Rough figures, taken from calculations and perturbed at random.

If approximate HSE06+SOC is used for P for Si in plane 1 (site 3, with 2 Ti, 1 Ge and 2 Si as neighbours) at a contact of amorphous Ti0.62(Si,Ge)0.38 on Si0.5Ge0.5, sample 1, the resulting impurity segregation energy from the bulk is about -1.2 eV.
Modelling S for Si in plane 1 (site 3, with 6 Ti and 2 Si as neighbours) at a contact of amorphous Ti0.50Si0.50 on Si, sample 11 with approximate r2SCAN (VASP, unrelaxed, k points: 2), one finds that the impurity segregation energy from the bulk is -1.85 eV.
The approximate r2SCAN (VASP, relaxed) prediction for the impurity segregation energy from the bulk of sample 1 of the a-Ti0.33(Si,Ge)0.67/Si0.5Ge0.5 contact stack with Sb-for-Ge substitution in the amorphous layer (site 7, local environment: 4 Ti, 2 Ge) is -1.43 eV.
Density functional theory with approximate r2SCAN (VASP, relaxed, k points: 4, spin orbit: False) puts the impurity segregation energy from the bulk for a-Mo0.33Si0.67/Si interface model 4 with In_Si in plane 5 (site 1, 4 Si in the first shell) at about 0.02 eV.
Method: approximate HSE06+SOC; property: impurity segregation energy from the bulk; structure: Sb_Ge at film site 17 of the a-Ti0.50(Si,Ge)0.50/Si0.5Ge0.5 contact (wide sample 3, neighbors: 5 Ti, 1 Ge, 3 Si); value: -0.48 eV.
